At the ML-r2SCAN+rVV10 level, SrAg2GeSeS3 (P1) (remark: without LO-TO splitting) shows a highest Γ-point phonon frequency of 390 cm⁻¹.
At the ML-r2SCAN+U+rVV10 level, MgMn2O8 (P-3) (remark: without LO-TO splitting) shows a highest Γ-point phonon frequency of 1068 cm⁻¹.
According to ML-r2SCAN+rVV10, P2Se5 (Fdd2) (remark: without LO-TO splitting) has a highest Γ-point phonon frequency of 495 cm⁻¹.
According to ML-r2SCAN meta-GGA, SrMgSn (Pnma) (remark: without LO-TO splitting) has a highest Γ-point phonon frequency of 230 cm⁻¹.
At the ML-r2SCAN meta-GGA level, Y4Mg7Ni2RhAu (P4mm) (remark: without LO-TO splitting) shows a highest Γ-point phonon frequency of 269 cm⁻¹.
At the ML-r2SCAN+rVV10 level, Al2GeTe (I-42d) (remark: without LO-TO splitting) shows a highest Γ-point phonon frequency of 386 cm⁻¹.
According to ML-r2SCAN meta-GGA, Sr2Cu2HfS5 (C2/m) (remark: without LO-TO splitting) has a highest Γ-point phonon frequency of 332 cm⁻¹.
According to ML-r2SCAN0, Ho2Ge2O7 (I213) (remark: without LO-TO splitting) has a highest Γ-point phonon frequency of 901 cm⁻¹.
At the ML-r2SCAN meta-GGA level, GaAlF6 (P312) (remark: without LO-TO splitting) shows a highest Γ-point phonon frequency of 674 cm⁻¹.
According to ML-r2SCAN meta-GGA, SbSF5 (Cc) (remark: without LO-TO splitting) has a highest Γ-point phonon frequency of 785 cm⁻¹.
At the ML-r2SCAN+rVV10 level, C5H5Rb (Pnma) (remark: without LO-TO splitting) shows a highest Γ-point phonon frequency of 3267 cm⁻¹.
At the ML-r2SCAN meta-GGA level, Ca3TbRhS6 (R-3c) (remark: without LO-TO splitting) shows a highest Γ-point phonon frequency of 352 cm⁻¹.
At the ML-PBE0 level, NdYFe7O15 (P42/m) (remark: without LO-TO splitting) shows a highest Γ-point phonon frequency of 709 cm⁻¹.
At the ML-r2SCAN meta-GGA level, Pm2S3 (R-3c) (remark: without LO-TO splitting) shows a highest Γ-point phonon frequency of 310 cm⁻¹.
According to ML-r2SCAN meta-GGA, LaSbSnO6 (P63mc) (remark: without LO-TO splitting) has a highest Γ-point phonon frequency of 696 cm⁻¹.
According to ML-r2SCAN meta-GGA, Y2Mg2Zr13Fe3 (R-3m) (remark: without LO-TO splitting) has a highest Γ-point phonon frequency of 248 cm⁻¹.
At the ML-r2SCAN+U+rVV10 level, Fr4Rb2Fe3Cl15 (C2/c) (remark: without LO-TO splitting) shows a highest Γ-point phonon frequency of 363 cm⁻¹.
At the ML-r2SCAN+U level, Ba4Mn3ZrO12 (R-3m) (remark: without LO-TO splitting) shows a highest Γ-point phonon frequency of 771 cm⁻¹.
According to ML-r2SCAN meta-GGA, In4Al2O9 (P-3c1) (remark: without LO-TO splitting) has a highest Γ-point phonon frequency of 706 cm⁻¹.
At the ML-r2SCAN meta-GGA level, CaAl2As2O7 (R32) (remark: without LO-TO splitting) shows a highest Γ-point phonon frequency of 1018 cm⁻¹.
According to ML-r2SCAN+U, SrNa2MnV2O8 (C2/c) (remark: without LO-TO splitting) has a highest Γ-point phonon frequency of 907 cm⁻¹.
According to ML-r2SCAN meta-GGA, VMoRhIr (Pmmm) (remark: without LO-TO splitting) has a highest Γ-point phonon frequency of 245 cm⁻¹.
At the ML-r2SCAN+U level, Ag2AuO9 (Imm2) (remark: without LO-TO splitting) shows a highest Γ-point phonon frequency of 1186 cm⁻¹.
At the ML-PBE0 level, TlReO4 (F-43m) (remark: without LO-TO splitting) shows a highest Γ-point phonon frequency of 1044 cm⁻¹.